# Surrogate-model predictions for known or invented materials (not calculations)

Within ML-r2SCAN meta-GGA, GaIr4ScZn2 in #123 is found to have a cohesive energy including spin-orbit coupling of 4.94 eV/atom.
TaMn4Au in C2/m was studied in ML-r2SCAN meta-GGA, where its cohesive energy including spin-orbit coupling equals 4.08 eV/atom.
HgIr8NaSc2 in #29 was studied in ML-r2SCAN meta-GGA, where its cohesive energy including spin-orbit coupling equals 5.49 eV/atom.
Within ML-r²SCAN+rVV10, CsNaSb2 in Pnma is found to have a cohesive energy including spin-orbit coupling of 2.34 eV/atom.
Cr2Cs9Eu3S17Zn3 in #1 was studied in ML-r²SCAN+rVV10, where its cohesive energy including spin-orbit coupling equals 3.64 eV/atom.
Within ML-r2SCAN meta-GGA, Ag8Cu4W in #8 is found to have a cohesive energy including spin-orbit coupling of 3.38 eV/atom.
Within ML-r2SCAN meta-GGA, RhScTi in #129 is found to have a cohesive energy including spin-orbit coupling of 5.27 eV/atom.
Co4Pt5W in #123 was studied in ML-r2SCAN meta-GGA, where its cohesive energy including spin-orbit coupling equals 5.31 eV/atom.
Au6Cu7Ni6Pd7 in #187 was studied in ML-r2SCAN meta-GGA, where its cohesive energy including spin-orbit coupling equals 4.08 eV/atom.
Within ML-r2SCAN meta-GGA, Ag2AlGa in #160 is found to have a cohesive energy including spin-orbit coupling of 3.07 eV/atom.
Within ML-r2SCAN meta-GGA, Ga2Hf3Nb in #164 is found to have a cohesive energy including spin-orbit coupling of 5.44 eV/atom.
F4OAu5 in Pmm2 was studied in ML-r2SCAN meta-GGA, where its cohesive energy including spin-orbit coupling equals 3.11 eV/atom.
Within ML-r²SCAN+rVV10, NSbSeSr4 in #63 is found to have a cohesive energy including spin-orbit coupling of 4.00 eV/atom.
Within ML-r²SCAN+rVV10, Mo2Se6Sn2 in #7 is found to have a cohesive energy including spin-orbit coupling of 3.95 eV/atom.
MgGaF5 in C2/c was studied in ML-r²SCAN+rVV10, where its cohesive energy including spin-orbit coupling equals 4.59 eV/atom.
Li2Ca6Nb5Sb4O25 in P4/nmm was studied in ML-r2SCAN meta-GGA, where its cohesive energy including spin-orbit coupling equals 5.72 eV/atom.